Machine-learning estimates, not calculations

[ML-predicted HSE06] polar orthorhombic HfO2 (space group Pca21), interstitial H atom with B at a site normally held by Hf as its nearest neighbour (remark: shallow levels aren't counted): (+2/+1) level measured from the valence band maximum = 0.71 eV